ML estimates (not calculations).

We ran ML-r²SCAN+rVV10 with HSE06 band edges on the hexagonal ZrNi3(10-10)/trigonal CaMg2Sb2(0001) contact (remark: this method failed a lab check) and found that its electron injection barrier is 0.6 eV. We ran ML-r²SCAN+rVV10 with HSE06 band edges on P4/mmm CuAu(001) on Fd-3m Si(111) (remark: this method failed a lab check) and found that its electron injection barrier is 0.6 eV. We ran ML-r²SCAN+rVV10 with HSE06 band edges on the cubic Fe(111)/wurtz-stannite Cu2ZnSiS4(110) contact (remark: this method failed a lab check) and found that its electron injection barrier is 1.4 eV. We ran ML-r²SCAN+rVV10 with HSE06 band edges on the rock-salt TbAs(100)/orthorhombic BaGeO3(001) contact (remark: this method failed a lab check; 4f levels left out) and found that its electron injection barrier is 0.9 eV. We ran ML-r²SCAN+rVV10 with HSE06 band edges on the cubic NiAl(111)/tetragonal MgF2(110) contact (remark: this method failed a lab check) and found that its electron injection barrier is 2.3 eV. When the monoclinic NbAs2(001)/cubic ZrO2(111) contact is calculated with ML-r²SCAN+rVV10 with HSE06 band edges (remark: this method failed a lab check), the electron injection barrier is 1.0 eV. When the hexagonal Ti(0001)/cubic CdS(110) contact is calculated with ML-r²SCAN+rVV10 with HSE06 band edges (remark: this method failed a lab check), the electron injection barrier is -0.1 eV. When the hexagonal CuS(0001)/GaN(0001) [P63/mmc] contact is calculated with ML-r²SCAN+rVV10 with HSE06 band edges (remark: this method failed a lab check), the electron injection barrier is 0.7 eV. We ran ML-r²SCAN+rVV10 with HSE06 band edges on the B2 PrMg(110)/cubic BaZrO3(100) contact (remark: this method failed a lab check; 4f levels left out) and found that its electron injection barrier is 0.4 eV. We ran ML-r²SCAN+rVV10 with HSE06 band edges on the hexagonal PdTe(10-10)/stannite Cu2CdGeTe4(110) contact (remark: this method failed a lab check) and found that its electron injection barrier is 0.4 eV. We ran ML-r²SCAN+rVV10 with HSE06 band edges on the fcc Pt(111)/trigonal MgCl2(0001) contact (remark: this method failed a lab check) and found that its electron injection barrier is 3.2 eV. When the cubic TiC(100)/orthorhombic AlGaN2(010) [wurtzite (10-10)] contact, fit 3 is calculated with ML-r²SCAN+rVV10 with HSE06 band edges (remark: this method failed a lab check), the electron injection barrier is 2.1 eV. When the bcc V(110)/rhombohedral RbTmO2(10-14) contact is calculated with ML-r²SCAN+rVV10 with HSE06 band edges (remark: this method failed a lab check; 4f levels left out), the electron injection barrier is 0.8 eV. We ran ML-r²SCAN+rVV10 with HSE06 band edges on the cubic TiN(100)/trigonal ZrSe2(0001) contact (remark: this method failed a lab check) and found that its electron injection barrier is 0.2 eV. When the cubic LaH2(110)/tetragonal Sr2TiO4(001) contact is calculated with ML-r²SCAN+rVV10 with HSE06 band edges (remark: this method failed a lab check), the electron injection barrier is 0.0 eV. We ran ML-r²SCAN+rVV10 with HSE06 band edges on the rutile IrO2(100)/hexagonal AcBr3(10-11) contact (remark: this method failed a lab check) and found that its electron injection barrier is 3.1 eV.